stack with a mixed oxide of radium (75%) and silver (25%) between amorphous SiO2 and amorphous HfO2 by ML-DFT-r2SCAN (remark: a learned potential made the glass; this method failed a lab check; the HfO2 is largely crystalline) → change in threshold voltage -1.28 V
amorphous SiO2/HfO2 with an oxide layer of 75% Nb and 25% Pa by ML-DFT-r2SCAN (remark: a learned potential made the glass; this method failed a lab check; the HfO2 is largely crystalline) → change in threshold voltage -0.22 V
amorphous SiO2–HfO2 dielectric stack whose Mg–In–O interlayer contains 3.6×10¹⁴ cations per square centimetre (50% Mg and 50% In) by ML-DFT-r2SCAN (remark: a learned potential made the glass; this method failed a lab check; the HfO2 is largely crystalline) → change in threshold voltage -0.26 V
stack with a mixed oxide of tin (75%) and carbon (25%) between amorphous SiO2 and amorphous HfO2 by ML-DFT-r2SCAN (remark: a learned potential made the glass; this method failed a lab check; the HfO2 is largely crystalline) → change in threshold voltage -0.08 V